Approximate values: calculated results with some random noise added.

For interstitial Ti diffusion in zincblende ZnS (1+ charge state, unpaired electrons: 3) (remark: If the spin changes on the way, to 1 unpaired electrons, the barrier in r2SCAN could be as low as 1.22 eV; If the spin changes on the way, to 1 unpaired electrons, the barrier in HSE06 could be as low as 1.34 eV), we find the approximate HSE06 3D migration barrier to be about 1.48 eV.
For a complex of a F interstitial and a B atom occupying a Si lattice site in low quartz (SiO2) (remark: B_Si–F_i(0) can rearrange into a lower defect; B_Si–F_i can rearrange into a lower defect; F_i can rearrange into a lower defect), the Eb (neutral pair from neutral constituents, energy released on pairing) expected from approximate HSE06 is 2.51 eV.
Density functional theory with approximate r2SCAN puts the Em (3D, upper bound) for interstitial Pd diffusion in α-quartz SiO2 (1+ charge state, unpaired electrons: 1) at about 1.54 eV.
Our approximate HSE06 estimate of the maximum saddle-point energy of jumps in which the solute moves for diffusion of the Ge_Ti-V_Ti complex in anatase TiO2 (4- charge state) (remark: The r2SCAN search in 96 sites also met a path whose top is at only about 2.0 eV) is 2.12 eV.
The approximate r²SCAN (VASP, relaxed) result for the electron barrier height shift of the As-for-Si substitution at plane 4, site 1 (4-fold coordinated by Si) in a-Zr0.50Si0.50-on-Si contact sample 1 is about -0.9 eV.
When MoTeS on WS2 is treated with approximate r²SCAN+rVV10 with HSE06 band edges, the conduction band lineup (MoTeS measured from WS2) is -0.58 eV.
The approximate r2SCAN value of the band line-up shift (Si0.5Ge0.5 minus Si) for lead substituted for germanium or silicon at the interface of Si0.5Ge0.5 grown on Si(001) (1.69×10¹⁴ atoms/cm²) (remark: the alloy is an ordered stand-in) is 0.01 eV.
Evaluating the E_seg (relative to bulk In0.5Al0.5As) for Se in place of As or P at the interface of In0.5Al0.5As on InP(001) (1.43×10¹⁴ per cm²) with approximate r2SCAN gives -0.1 eV.
Evaluating the ΔEm ([0 1 0] direction) for interstitial Ge diffusion in θ-Al2O3 (4+ charge state) (remark: In r2SCAN a form with the displaced host atom further from the guest, or the host further rearranged, lies up to 0.2 eV below the lowest compact form) with approximate HSE06 gives 1.86 eV.
Turning to a BN/BiOCl van der Waals heterostructure (remark: this method failed a lab check: barrier for holes), the approximate r²SCAN+rVV10 with HSE06 band edges valence band lineup (BiOCl measured from BN) amounts to -1.02 eV.
The approximate r2SCAN E_seg (relative to bulk In0.25Ga0.75N) for Se substituting for N at the In0.25Ga0.75N/GaN(0001) heterointerface (2.85×10¹⁴ atoms/cm²) is -0.13 eV.
The approximate r2SCAN functional places the E_seg (relative to bulk Si0.75Ge0.25) for Cu as an interstitial at the interface of Si0.75Ge0.25 on Si(110) (1.19×10¹⁴ per cm²) (remark: the alloy is an ordered stand-in) at -0.1 eV.
Note that the approximate r2SCAN ΔG_seg (bulk → GB) for Al with Ta in solid solution (650 K) is -0.56 eV.
